Machine-learning estimates, not calculations

film of hexagonal Hf(0001) on trigonal Sb2Te(0001) by ML-r2SCAN+rVV10 -> work of separation (WoS) 1.9 J/m^2
film of tetragonal LaCuOS(001) on trigonal CaZn2As2(10-11) by ML-r2SCAN+rVV10 -> work of separation (WoS) 1.4 J/m^2
film of hexagonal LaCu2(10-11) on cubic GaAs(110) by ML-r2SCAN+rVV10 (remark: this method failed a lab check: work of separation) -> work of separation (WoS) 1.7 J/m^2
Fd-3m SrPd2(100) on P4/mmm NbIr(110) by ML-r2SCAN+rVV10 -> work of separation (WoS) 3.5 J/m^2
film of rhombohedral YOF(0001) on rhombohedral NaErS2(0001) by ML-r2SCAN+rVV10 -> work of separation (WoS) 0.4 J/m^2
film of tetragonal MnGa(001) on cubic MgSe2(100) by ML-r2SCAN+rVV10 (remark: this method failed a lab check: work of separation) -> work of separation (WoS) 2.3 J/m^2
film of hexagonal Ru(10-10) on hexagonal NbAu2(10-11) by ML-r2SCAN+rVV10 -> work of separation (WoS) 4.5 J/m^2
film of A15 Nb3Te(110) on monoclinic ZrS3(001) by ML-r2SCAN+rVV10 (remark: this method failed a lab check: work of separation) -> work of separation (WoS) 3.6 J/m^2
film of fcc Pd(110) on tetragonal CsAgO(110) by ML-r2SCAN+rVV10 (remark: this method failed a lab check: work of separation) -> work of separation (WoS) 1.1 J/m^2
film of cubic PbS(110) on tetragonal Cu2ZnSiTe4(110) by ML-r2SCAN+rVV10 -> work of separation (WoS) 0.7 J/m^2
R-3m PdCoO2(01-15) on Fd-3m ZrMo2(111) by ML-r2SCAN+rVV10 -> work of separation (WoS) 4.6 J/m^2
SnO2(110)/K(110) interface by ML-r2SCAN+rVV10 (remark: this method failed a lab check: a work of adhesion's change between two substrates) -> interfacial cleavage energy 1.5 J/m^2
CoAl(110) on Ga2O3(0001) (corundum structure) by ML-r2SCAN+rVV10 (remark: this method failed a lab check: a work of adhesion's change between two substrates) -> interfacial cleavage energy 1.3 J/m^2
P63/mmc Pt2B(10-10) on P63/mmc Re(0001) by ML-r2SCAN+rVV10 -> work of separation (WoS) 4.5 J/m^2
film of tetragonal Hf2Ge(112) on tetragonal Ba4As2O(101) by ML-r2SCAN+rVV10 (remark: this method failed a lab check: work of separation) -> work of separation (WoS) 1.4 J/m^2
P-6m2 WN(10-10) on Pnnm CaBr2(010) by ML-r2SCAN+rVV10 (remark: this method failed a lab check: work of separation) -> work of separation (WoS) 0.3 J/m^2
film of fcc Rh(100) on cubic Nb3Sn(100) by ML-r2SCAN+rVV10 -> work of separation (WoS) 5.2 J/m^2
Sr-terminated SrSnO3(010)/Be(0001) interface by ML-r2SCAN+rVV10 (remark: this method failed a lab check: a work of adhesion's change between two substrates) -> interfacial cleavage energy 1 J/m^2
Pmmn Cu3Al(100) on Fm-3m LaMg3(110) by ML-r2SCAN+rVV10 -> work of separation (WoS) 2.3 J/m^2
LaAlO3(11−20)/Pd(001) interface by ML-r2SCAN+rVV10 (remark: this method failed a lab check: a work of adhesion's change between two substrates) -> interfacial cleavage energy 1.4 J/m^2
film of L10 NbIr(100) on rhombohedral Ba2PCl(01-12) by ML-r2SCAN+rVV10 (remark: this method failed a lab check: work of separation) -> work of separation (WoS) 1.5 J/m^2
film of B2 VTc(111) on α-SrTa2O6(101) by ML-r2SCAN+rVV10 (remark: this method failed a lab check: work of separation) -> work of separation (WoS) 1.5 J/m^2
film of rhombohedral LaCuO3(01-12) on L12 HfIr3(100) by ML-r2SCAN+rVV10 -> work of separation (WoS) 6.1 J/m^2
film of orthorhombic YGe3(010) on cubic TmAu(100) by ML-r2SCAN+rVV10 -> work of separation (WoS) 3.2 J/m^2